Surrogate-model predictions

Within ML-r²SCAN+rVV10, a film of CsCl-type TbMg (110) on rhombohedral BiAlO$_{3}$ (11-20) (remark: this method failed a lab check: work of separation) is found to have a W$_{sep}$ of 3.68 J m-2.
Within ML-r²SCAN+rVV10, P21/c SrBiO3(011) on P-3m1 MgAl2C2(0001) is found to have a W$_{sep}$ of 1.57 J m-2.
a film of bcc Cr (100) on cubic PbTe (100) was studied in ML-r²SCAN+rVV10 (remark: this method failed a lab check: work of separation), where its W$_{sep}$ equals 1.55 J m-2.
a film of cubic Cu$_{3}$Au (111) on 1T-PtTe$_{2}$ (0001) was studied in ML-r²SCAN+rVV10, where its W$_{sep}$ equals 1.29 J m-2.
a film of orthorhombic GeSe (100) on trigonal Sm$_{2}$O$_{2}$S (0001) was studied in ML-r²SCAN+rVV10, where its W$_{sep}$ equals 0.49 J m-2.
Within ML-r²SCAN+rVV10, a film of tetragonal Zr$_{3}$Ge (100) on tetragonal BaMoO$_{4}$ (001) (remark: this method failed a lab check: work of separation) is found to have a W$_{sep}$ of 1.6 J m-2.
a film of L12-ordered CuAu$_{3}$ (111) on cubic Laves phase ScNi$_{2}$ (100) was studied in ML-r²SCAN+rVV10, where its W$_{sep}$ equals 3.42 J m-2.
a film of cubic BaO (100) on B3 BeTe (110) was studied in ML-r²SCAN+rVV10, where its W$_{sep}$ equals 0.3 J m-2.
Within ML-r²SCAN+rVV10, a film of Co2Si-type Ni$_{2}$Ge (100) on CaF2-type NiSi$_{2}$ (110) is found to have a W$_{sep}$ of 2.43 J m-2.
a film of B2 PrCd (110) on C49 ZrSi$_{2}$ (021) was studied in ML-r²SCAN+rVV10, where its W$_{sep}$ equals 2.33 J m-2.
a film of tetragonal V$_{3}$B$_{2}$ (110) on perovskite Ti$_{3}$AlN (100) was studied in ML-r²SCAN+rVV10, where its W$_{sep}$ equals 4.21 J m-2.
a film of body-centered cubic Li (100) on cubic Si (111) was studied in ML-r²SCAN+rVV10 (remark: this method failed a lab check: work of separation), where its W$_{sep}$ equals 2.46 J m-2.
I4/mmm NbPd3(112) on R-3c LaAlO3(11-20) was studied in ML-r²SCAN+rVV10 (remark: this method failed a lab check: work of separation), where its W$_{sep}$ equals 1.66 J m-2.
P21/m NbSe3(001) on Fd-3m Ti2C(110) was studied in ML-r²SCAN+rVV10, where its W$_{sep}$ equals 3.68 J m-2.
Within ML-r²SCAN+rVV10, a film of orthorhombic KCuO$_{2}$ (010) on orthorhombic InGaN$_{2}$ (010) [wurtzite (10-10)] is found to have a W$_{sep}$ of 0.55 J m-2.
Within ML-r²SCAN+rVV10, Cmcm Hf3AlN(001) on Fm-3m PtSn2(110) is found to have a W$_{sep}$ of 2.35 J m-2.
a film of orthorhombic Rb$_{2}$P$_{3}$ (001) on tetragonal HgCdTe$_{2}$ (001) [zincblende (100)] was studied in ML-r²SCAN+rVV10, where its W$_{sep}$ equals 0.37 J m-2.
Within ML-r²SCAN+rVV10, a film of cubic Ir (111) on cubic Laves phase HfMo$_{2}$ (110) is found to have a W$_{sep}$ of 5.89 J m-2.
a film of tetragonal SrGa$_{4}$ (112) on B2 TlCl (100) was studied in ML-r²SCAN+rVV10 (remark: this method failed a lab check: work of separation), where its W$_{sep}$ equals 0.36 J m-2.
a film of monoclinic Pt$_{3}$Si (11-1) on cubic TaIr$_{3}$ (110) was studied in ML-r²SCAN+rVV10, where its W$_{sep}$ equals 4.83 J m-2.
Fe(110) on ZrN(110) (rock salt structure) was studied in ML-r²SCAN+rVV10 (remark: this method has passed no lab check, and failed one on pairs that react), where its W$_{sep}$ equals 3.79 J m-2.
Within ML-r²SCAN+rVV10, a film of rhombohedral PtTe (0001) on hexagonal YSi$_{2}$ (10-11) is found to have a W$_{sep}$ of 0.79 J m-2.
Within ML-r²SCAN+rVV10, a film of cubic LuMg (100) on orthorhombic Sr$_{3}$As$_{4}$ (110) (remark: this method failed a lab check: work of separation) is found to have a W$_{sep}$ of 2.7 J m-2.
a film of tetragonal AgYTe$_{2}$ (001) on cubic BeS (110) was studied in ML-r²SCAN+rVV10, where its W$_{sep}$ equals 0.28 J m-2.